| compound | theory | remark | density [g/cm³] |
|---|---|---|---|
| a-Ba0.68S0.2As0.12 | ML-r2SCAN+rVV10 | a learned potential made the glass | 4.6 |